The numbers that follow are not calculations or measurements: all are machine-learned estimates of what the specified method would give. Some random noise has been added.

Note that the ML-estimated r2SCAN+rVV10 relaxed interfacial work of separation for Fe(110) on rutile-type ZnF2(110) with 9.7 atoms of Mg per square nanometre trapped beneath the film (remark: this method failed a lab check: a work of adhesion's change between two substrates) is about 0.83 J/m2.
For reference, the ML-estimated r2SCAN relaxed work of separation for an interface holding 13.8 atoms of H per square nanometre between Sb(0001) and YB6(111) (calcium hexaboride structure) (remark: not checked against measurements) is 0.02 J/m².
The ML-estimated r2SCAN data give the relaxed work of adhesion for a film of Au(001) on TaN-ended ε-Fe2N-type Ta2N(10-11) with S at a coverage of 0.94 ML at the interface (remark: not checked against measurements) as 0.6 J/m2.
The value we adopt for the ML-estimated HSE06 defect-defect binding energy of the nearest-neighbour pair of substitutional Hf on the Ge site and substitutional Nb on the Ge site in SiGe, ordered as zinc blende (the real alloy is random) (remark: all defects neutral) is 1.3 eV.
The entry for the Os(0001)/Ga2O3(100) (β-gallia structure) stack with an amount of C equivalent to 0.62 ML between the layers (remark: this method failed a lab check: a work of adhesion's change between two substrates) records the ML-estimated r2SCAN+rVV10 relaxed interfacial work of separation as 0.6 J/m2.
The table lists the ML-estimated HSE06 binding energy (separated minus paired, all defects neutral) for the Cl-on-O substitution next to one Pt atom in an interstitial position in anatase TiO2 as about -0.2 eV.
Density functional theory with ML-estimated r2SCAN puts the minimum segregation energy (interface minus semiconductor interior, at the most favourable site) for Sb on a host lattice site at the interface of Si(111) with an overlayer of Hf5Si3 (Mn5Si3 type) (remark: an idealized interface) at -0.5 eV.
Method: ML-estimated HSE06; property: neutral-pair binding energy; structure: Ag at an interstitial site in the first coordination shell of Fe at a site normally held by Si in SiGe, ordered as zinc blende (the real alloy is random); value: 2.01 eV.
The ML-estimated HSE06 pair binding energy (neutral charge states, negative if unbound) for Zn on the Mo sublattice and N substituting for Se on neighbouring sites in monolayer MoSe2 is 0.59 eV.
For a film of Pt(111) on α-cristobalite-type SiO2(001) with Mg impurities at 1.0e15 cm⁻² at the interface (remark: not checked against measurements), the separation energy per unit area (after relaxation, impurity kept on the side that minimizes the energy) at the ML-estimated r2SCAN level of theory is 2.07 J/m².
Here the pairwise binding energy for the Ag interstitial paired with Au at a site normally held by Ti at nearest-neighbour distance in tetragonal SrTiO3 (remark: all defects neutral) is given by ML-estimated HSE06 as 2.8 eV.
If ML-estimated HSE06 is used for an interstitial Hf atom bound to a vacant site bordered by four Ga in substitutional positions in Si, the resulting neutral-interstitial binding energy is 2.7 eV.
The value we adopt for the ML-estimated r2SCAN minimum segregation energy (interface minus semiconductor interior, at the most favourable site) of an extra Cl atom between lattice sites at the plane of contact between NiSi and SiGe(001) (remark: an idealized interface) is -3.13 eV.
